MgSc2SiN4 (No. 44); ML-r²SCAN; bulk modulus B0: 193 GPa
InAlP (62.5% In)/Al0.25Ga0.75As0.6875P0.3125 heterojunction grown on GaAs(001); ML-HSE06+SOC (remark: this method failed a lab check); conduction band offset ΔEc (positive if lower in In0.625Al0.375P): 0.04 eV
monolayer MoTe2 on VN(100); ML-r2SCAN+rVV10 with HSE06 band edges (remark: this method failed a lab check); Ec − EF at the interface: 0.30 eV
Ge4As2Te7(0001) (R-3m) deposited on GeSb2Te4(0001) (R-3m); ML-r2SCAN+rVV10 with HSE06 band edges; valence band offset ΔEv (positive if lower in GeSb2Te4): 0.15 eV
Tm2GaGeSe4 (P-3m1); ML-HSE (remark: 4f levels left out); predicted bandgap energy: 1.01 eV
Sr7InO7 (No. 189); ML-GGA-PBEsol; bulk modulus B0: 77 GPa
KTa0.25Nb0.75O3/SrZr0.75Ge0.25O3 heterojunction grown on YLuO3(001); an ML model of a dielectric-dependent hybrid+SOC (remark: this method failed a lab check); conduction band offset ΔEc (positive if lower in KTa0.25Nb0.75O3): 2.74 eV
CsNaLiBi (P21/m); ML-r2SCAN+rVV10; elastic shear modulus: 8.1 GPa
amorphous Ti42Zr38Nb20 oxide; ML-r2SCAN+rVV10 (remark: a learned potential made the glass); modulus of elasticity: 119 GPa
MgCd3Ge4P8 (No. 9); ML-HSEsol; predicted bandgap energy: 1.82 eV
RuGe(100) (P2_13) with a Pt(100) (Fm-3m) overlayer; ML-r2SCAN+rVV10 with HSE06 band edges (remark: this method failed a lab check); Ec − EF at the interface: 0.32 eV
NaAl3GeAs4 (No. 156); ML-r2SCAN+rVV10; predicted bandgap energy: 0.90 eV
CdTe (cadmium telluride) (No. 216), N_{Te} center; ML-r2SCAN+rVV10 with HSE06 band edges (remark: further charges may be stable); charge-state transition level (0/-) referenced to the VBM: 0.06 eV
β-Al0.75In0.5Ga0.75O3/β-(Al0.75In0.25)2O3 heterojunction grown on β-In0.25Ga1.75O3(010); an ML model of a dielectric-dependent hybrid+SOC (remark: this method failed a lab check); conduction band offset ΔEc (positive if lower in β-Al0.75In0.5Ga0.75O3): 0.82 eV
P in Al at 550 K; ML-r²SCAN; intergranular segregation free energy: -0.59 eV
Sc6AsSe3 (P21/m); ML-r²SCAN; room-temperature resistivity: 175 micro-ohm cm
YTe/Ge(111) contact; ML-r²SCAN; interfacial energy γ: 0.01 J/m2
crystalline MoWC2/amorphous Al2O3; ML-r²SCAN (remark: a learned potential made the glass); work of separation W_sep without relaxation: 0.96 J/m2
RbAuH3 (No. 139), V_{Au} center; ML-r2SCAN with HSE06 band edges (remark: further charges may be stable); charge-state transition level (0/-) referenced to the VBM: 2.00 eV
a-Si0.47Y0.32Sc0.21O1.24N0.33; an ML model of a learned potential; density: 3.78 g cm⁻³
W(100) (Im-3m)/GeO2(110) (P4_2/mnm); ML-r2SCAN+rVV10 (remark: this method failed a lab check); work of separation: 2.66 J/m2
In4GeS3 (I4/mmm); ML-r²SCAN; elastic shear modulus: 32.4 GPa
monolayer PtSe2 on TiN(100); ML-r2SCAN+rVV10; ideal work of separation (unrelaxed): 1.02 J/m2
CaAg3Al2 (No. 191); ML-r²SCAN; average linear thermal expansion coefficient at 300 K: 17.0 ppm/°C